Output of a DFT surrogate for known or invented materials (not first-principles results).

When Cu4CoHf (F-43m) is calculated with ML-r2SCAN, the states at the Fermi level is 0.53 per eV per atom. We ran ML-r2SCAN on InIrY (I41md) and found that its highest plasma frequency is 3.7 eV. When Cr2CdSb12Ru (P21/c) is calculated with ML-r2SCAN+rVV10, the magnetisation is 0.01 T. We ran ML-r2SCAN with HSE06 band edges on a vacant Zn site (Va(Zn)) in SnZnCu2Po2S2 (C2) (remark: further charges may be stable) and found that its transition level below conduction band (0/-1) is 0.5 eV.